# Surrogate-model predictions for materials that may not exist

ML-r²SCAN predicts that MgGa4As4S (space group #160) has a formation energy from the elements of -0.65 eV atom⁻¹.

ML-r²SCAN gives Ra3BrF5 (space group #129) a shear modulus of 18.6 GPa.